# Machine-learning estimates for possibly hypothetical materials (not calculations)

With ML-r2SCAN, we obtain for Sc5AsTe5 (C2/m) a maximum ρλ over the transport axes of 35 ×10⁻¹⁶ Ω m².
With ML-r²SCAN+rVV10, we obtain for Ta2RhSe6 (C2/m) a smallest principal Drude plasma energy ħω_p of 0.5 eV.
With ML-r2SCAN, we obtain for V2SiNi9 (P4/mmm) a spin polarization at E_F of 68 %.
Calculations on Ca2SnS6 (P42/nmc) with ML-r²SCAN and r²SCAN+rVV10 yield an electronic dipole polarizability of 30 Å³ per formula unit.
With ML-r2SCAN, we obtain for Ta2Ir2Au (P4/mbm) a lowest-energy plasmon of 14 eV.
With ML-r²SCAN+rVV10, we obtain for UTeCl (P4/nmm) (remark: probably metallic, and in good metals electrons carry most of the heat) an amorphous limit of the lattice thermal conductivity of 0.45 W/(m·K).
With ML-r2SCAN, we obtain for Y2Au3Zn4Co (P-4m2) a universal elastic anisotropy (A_U) of 1.6.
With ML-r2SCAN, we obtain for LaY5Cu4 (P4/mmm) a cohesive energy of 4.2 eV atom⁻¹.